We used a machine-learned model to estimate what the named method would give for every value below; these are not calculations or measurements. Some random noise has been added.

In ML-predicted HSE06, the association energy (energy released on pairing, with all species neutral) associated with one Al atom in place of a host Si atom immediately neighbouring an extra S atom between lattice sites in orthorhombic Si2N2O is about 2.5 eV.
The segregation energy (dopant energy at the best interface site minus that inside the semiconductor) for the Zn-on-Si substitution at the interface of SiGe(001) with an overlayer of Re (hcp) (remark: an idealized interface), according to ML-predicted r2SCAN, is about -1.4 eV.
The short answer is that the ML-predicted HSE06 binding energy for the nearest-neighbour pair of the Ni interstitial and one Pd atom in place of a host Ge atom in Ge (Fd-3m) (remark: all defects neutral) is 1.03 eV.
Going by ML-predicted HSE06, the neutral complex binding energy for Na substituting for Ca next to one Na atom in an interstitial position in fluorite CaF2 should be about 7.56 eV.
The short answer is that the ML-predicted HSE06 defect binding energy (pair and separate parts all uncharged, positive means bound) for a single P atom replacing Ge directly beside the Na interstitial in germanium is 0.4 eV.
We consider the ErSi/Ge(001) interface with the Sb-on-Ge substitution (remark: an idealized interface), for which the ML-predicted r2SCAN bulk-to-interface segregation energy is -1.10 eV.
System: the B interstitial directly beside the C_S substitutional defect in bulk 2H-MoS2; functional: ML-predicted HSE06; binding energy (separated minus paired, all defects neutral): 2.82 eV.
With the ML-predicted r2SCAN functional, the impurity-modified work of separation for NiAl(110) bonded to ZrSi(111) (FeB structure) with Ti at a coverage of 2/3 ML in between (remark: not checked against measurements) works out to 3.4 J/m².
If you need the relaxed separation work (lower of the values for leaving the impurity on the film or on the substrate) for TaB(111) (CrB structure) covered first with Mg at an areal density of 5.9 nm^-2 and then with La(111) (remark: this method has passed no lab check, and failed one on pairs that react), ML-predicted r2SCAN+rVV10 gives 1.9 J/m2.
ML-predicted HSE06 puts the pair binding energy for a complex of the F-on-O substitution and interstitial Cr at nearest-neighbour separation in fluorite CeO2 (remark: all defects neutral) at about 0.5 eV.
The relaxed work of separation (impurity left on the energetically preferred surface) that ML-predicted r2SCAN+rVV10 assigns to a layer of Sn(100) on a substrate of Mo-ended CuAl2-type Mo2B(001) with 8.2 atoms/nm² of Mn sandwiched between them (remark: this method has passed no lab check, and failed one on pairs that react) is about 3.4 J/m².
This section concerns SiGe (F-43m) with substitutional Fe on the Ge site sitting right next to a single Fe atom replacing Si (remark: all defects neutral), whose binding energy in ML-predicted HSE06 is about 1.0 eV.
For a system consisting of S occupying one Si site at the SiGe(110) face beneath a layer of Ba (remark: an idealized interface), the ML-predicted r2SCAN segregation energy per dopant atom is -3.51 eV.
